ML-r²SCAN gives Mn2MoWP4 in #187 an elastic constant (C11) of 278 GPa.

ML-r²SCAN gives Sn8MnZr2 in #123 an elastic constant (C11) of 103 GPa.

ML-r²SCAN gives CuSr5Si2 in #140 an elastic constant (C11) of 53 GPa.

ML-r²SCAN predicts that Lu3Sb5O12 in #217 has an elastic constant (C11) of 148 GPa.

ML-r²SCAN gives Mn3Si8Ni3Pt2 in #160 an elastic constant (C11) of 267 GPa.

ML-r²SCAN gives Sr12Si6Ga in #204 an elastic constant (C11) of 49 GPa.

ML-r²SCAN gives Al3Ti5 in #123 an elastic constant (C11) of 172 GPa.

ML-r²SCAN gives Hf3ScSi4 in #6 an elastic constant (C11) of 259 GPa.

ML-r²SCAN gives Mg4Ca9Sr3N2 in #225 an elastic constant (C11) of 45 GPa.

ML-r2SCAN+rVV10 predicts that VLiCs2Se4 in #2 has an elastic constant (C11) of 32 GPa.

ML-r²SCAN gives ZrAg3Se4 in #215 an elastic constant (C11) of 36 GPa.

ML-r²SCAN predicts that NiCaAs in #109 has an elastic constant (C11) of 142 GPa.

ML-r²SCAN predicts that HfNiCuAl in F-43m has an elastic constant (C11) of 218 GPa.

ML-r²SCAN gives WTaB3 in #63 an elastic constant (C11) of 581 GPa.

ML-r²SCAN gives Ru5Mg7 in #12 an elastic constant (C11) of 177 GPa.

ML-r²SCAN predicts that Ti3TeC in Cmcm has an elastic constant (C11) of 224 GPa.

ML-r²SCAN gives LaAsS4 in #142 an elastic constant (C11) of 58 GPa.

ML-r²SCAN predicts that ZnTa16Sr2 in #160 has an elastic constant (C11) of 210 GPa.

ML-r²SCAN gives Mo6BiSe8 in R-3 an elastic constant (C11) of 86 GPa.

ML-r2SCAN+rVV10 gives Mn2LaBaSe5 in #123 an elastic constant (C11) of 95 GPa.

ML-r2SCAN+rVV10 predicts that Y2MnBBi in Cmce has an elastic constant (C11) of 142 GPa.

ML-r²SCAN predicts that GaMnPo2 in #187 has an elastic constant (C11) of 53 GPa.

ML-r²SCAN predicts that Fe4MnZr in #216 has an elastic constant (C11) of 208 GPa.

ML-r²SCAN predicts that Al9Pt2Zr in #141 has an elastic constant (C11) of 197 GPa.

ML-r2SCAN+rVV10 gives Ni3InPt8 in R-3 an elastic constant (C11) of 346 GPa.

ML-r²SCAN predicts that Pr8TeSe3O8 in #4 has an elastic constant (C11) of 145 GPa.

ML-r²SCAN predicts that Ga2Al4Mo3 in #5 has an elastic constant (C11) of 311 GPa.

ML-r²SCAN predicts that Er3Zn6Ge2Mo in #191 has an elastic constant (C11) of 181 GPa.

ML-r²SCAN predicts that Ru2TaB4 in #71 has an elastic constant (C11) of 579 GPa.

ML-r²SCAN gives CoEr2Si2 in #12 an elastic constant (C11) of 200 GPa.

ML-r2SCAN+rVV10 gives Gd3S4 in #166 an elastic constant (C11) of 111 GPa.

ML-r2SCAN+rVV10 gives Mg4SO3 in #14 an elastic constant (C11) of 224 GPa.